Output of a DFT surrogate for known or invented materials (not first-principles results):

Compound, Space group, System, Functional, Remark, Defect formation energy of the 0 charge state for EF at the valence band edge [eV]
Bi₂Mo₂O₉, No. 19, "F dopant on an O site, in the growth environment that most promotes this defect", ML-r2SCAN with HSE06 band edges, further charges may be stable, 0.83
CaSi(BO3)2, R-3, "As on Si's site, in the growth that favours it most", ML-r2SCAN with HSE06 band edges, further charges may be stable, 2.22
Na9CdSnP5, P1, "P on Cd's site, in the growth that favours it most", ML-r2SCAN with HSE06 band edges, further charges may be stable, 1.34
YBiO₃, No. 161, "Mg dopant on an O site, in the growth environment that most promotes this defect", ML-r2SCAN with HSE06 band edges, further charges may be stable, 4.56
CaGeF₆, No. 148, "native F interstitial, in the growth environment that most promotes this defect", ML-r2SCAN with HSE06 band edges, further charges may be stable, 1.95
BeZn₂CdO₄, No. 155, "Pm dopant on a Cd site, in the growth environment that most promotes this defect", ML-r2SCAN+rVV10 with HSE06 band edges, further charges may be stable, 1.10
SrCaAsF, No. 129, "antisite Sr on the Ca sublattice, in the growth environment that most promotes this defect", ML-r2SCAN with HSE06 band edges, further charges may be stable, 0.22
In7AlP8, F-43m, "Ho on In's site, in the growth that favours it most", ML-r2SCAN+rVV10 with HSE06 band edges, further charges may be stable, 1.62